Surrogate-model predictions

{"formula": "hexagonal PdTe(0001)/D88 Ti5Si3(10-10)", "xc": "surrogate r2SCAN+rVV10", "W_sep [J m⁻²]": 3.9}
{"formula": "cubic LuMg(100)/orthorhombic CaZrO3(100)", "xc": "surrogate r2SCAN+rVV10", "remark": "this method failed a lab check: work of separation", "W_sep [J m⁻²]": 2}
{"formula": "cubic HfC(100)/kesterite-type Cu2ZnSnS4(001)", "xc": "surrogate r2SCAN+rVV10", "remark": "this method failed a lab check: work of separation", "W_sep [J m⁻²]": 1.4}
{"formula": "tetragonal Sn(100)/face-centered cubic Pt(110)", "xc": "surrogate r2SCAN+rVV10", "W_sep [J m⁻²]": 3.7}
{"formula": "face-centered cubic Au(110)/monoclinic Ni3Sn4(001)", "xc": "surrogate r2SCAN+rVV10", "W_sep [J m⁻²]": 2.3}
{"formula": "tetragonal FePt(101)/monoclinic ZrTe3(001)", "xc": "surrogate r2SCAN+rVV10", "W_sep [J m⁻²]": 1.2}
{"formula": "Mo-terminated cubic perovskite-structured SrMoO3(001)/Na(110) interface", "xc": "surrogate r2SCAN+rVV10", "remark": "this method has passed no lab check, and failed one on pairs that react", "W_sep [J m⁻²]": 0.9}
{"formula": "Pm-3m RuAl(100) on R-3m RbHoS2(0001)", "xc": "surrogate r2SCAN+rVV10", "remark": "this method failed a lab check: work of separation", "W_sep [J m⁻²]": 0.5}
{"formula": "cubic TiIr3(110)/orthorhombic YAlO3(100)", "xc": "surrogate r2SCAN+rVV10", "remark": "this method failed a lab check: work of separation", "W_sep [J m⁻²]": 2.6}
{"formula": "P63/mmc V2AlC(0001) on P63/mmc Be(0001)", "xc": "surrogate r2SCAN+rVV10", "W_sep [J m⁻²]": 4.5}
{"formula": "cubic Laves phase YRh2(111)/triclinic CaGe2O5(010)", "xc": "surrogate r2SCAN+rVV10", "remark": "this method failed a lab check: work of separation", "W_sep [J m⁻²]": 1.6}
{"formula": "tetragonal CuAu(001)/orthorhombic NiSi(111)", "xc": "surrogate r2SCAN+rVV10", "W_sep [J m⁻²]": 3.5}
{"formula": "Pm-3m ZrRh3(111) on P6/mmm NdGa2(0001)", "xc": "surrogate r2SCAN+rVV10", "W_sep [J m⁻²]": 3.6}
{"formula": "tetragonal Nb3B2(111)/tetragonal GeO2(101)", "xc": "surrogate r2SCAN+rVV10", "remark": "this method failed a lab check: work of separation", "W_sep [J m⁻²]": 4.2}
{"formula": "L12 ScRh3(110)/orthorhombic Y4C5(010)", "xc": "surrogate r2SCAN+rVV10", "W_sep [J m⁻²]": 4}
{"formula": "hexagonal Y5Ge3(10-10)/hexagonal BaAgSb(0001)", "xc": "surrogate r2SCAN+rVV10", "remark": "this method failed a lab check: work of separation", "W_sep [J m⁻²]": 1.1}